These calculated values have been blurred a little, so none is exact

Formula; Case; Method; Remark; Binding energy (positive if they attract) (Fermi level at the conduction band's bottom) [eV]
corundum (Al2O3); silicon-yttrium pair (Si_Al–Y_Al); approximate hybrid DFT (HSE06); "Si_Al–Y_Al(-3) may not be converged; some electrons of Si_Al–Y_Al(-3) may be the host's own; some electrons of Si_Al(-3) may be the host's own"; 0.98